Compound	Functional	Remark	Estimated gap with tail states [eV]
amorphous Al71Sb29 oxide	ML-DFT-r2SCAN	a learned potential made the glass	3.20